Surrogate-model predictions

[ML-estimated r2SCAN+rVV10] TiSi₂(010) [Cmcm] covered by YSi(001) [Cmcm]: ideal work of separation (W_sep) = 2.2 J m-2
[ML-estimated r2SCAN+rVV10] Os(0001) [P6₃/mmc] covered by V₆C₅(0001) [P3₁12]: ideal work of separation (W_sep) = 5.8 J m-2